Machine-learning estimates, not calculations

{"compound": "fcc Co (100)/CoAsS (010) stack", "method": "ML-estimated r2SCAN+rVV10", "remark": "this method failed a lab check: work of separation", "separation work [J/m2]": 2.48}
{"compound": "YMg (110)/TiH₂ (112) stack", "method": "ML-estimated r2SCAN+rVV10", "separation work [J/m2]": 2.11}
{"compound": "RuAl₂ (111)/ScPO₄ (110) stack", "method": "ML-estimated r2SCAN+rVV10", "separation work [J/m2]": 0.93}
{"compound": "P-31m Ta2N(10-10) on Ibam Ba2ZnBi2(010)", "method": "ML-estimated r2SCAN+rVV10", "remark": "this method failed a lab check: work of separation", "separation work [J/m2]": 1.82}
{"compound": "R-3m RbSmS2(10-14) on I-42d CuInTe2(110)", "method": "ML-estimated r2SCAN+rVV10", "separation work [J/m2]": 0.48}
{"compound": "Pm-3m TmIn3(110) on Cmcm HfSi2(010)", "method": "ML-estimated r2SCAN+rVV10", "separation work [J/m2]": 2.27}
{"compound": "Fm-3m Na2Se(111) on Immm Li2PdO2(001)", "method": "ML-estimated r2SCAN+rVV10", "separation work [J/m2]": 0.41}
{"compound": "TiB₂ (10-11)/NiSi (111) stack", "method": "ML-estimated r2SCAN+rVV10", "separation work [J/m2]": 3.71}